Estimated by a model fitted to DFT

Crystal, Space group, System, Method, Remark, Result
alpha-quartz silicon(IV) oxide, P3_221, N at an interstitial site complexed with B incorporated on the Si sublattice, ML-hybrid DFT (HSE06), -, "pairing energy (B_Si⁻ + N_i⁺ -> (B_Si–N_i)⁰, energy released on pairing) 2.75 eV"
zinc blende ZnS, F-43m, "migration of the Ni interstitial, doubly positive", surrogate DFT (r2SCAN), -, migration barrier 0.75 eV
Si2N2O, Cmc21, Ag on Si's site next to C on O's site, ML-hybrid DFT (HSE06), shallow levels aren't counted, E(-/2-) - E_VBM 3.43 eV
3C-carborundum, F-43m, O at an interstitial site complexed with N incorporated on the C sublattice, ML-estimated hybrid DFT (HSE06), -, "pairing energy (Fermi energy at the conduction band edge, energy released on pairing) 0.3 eV"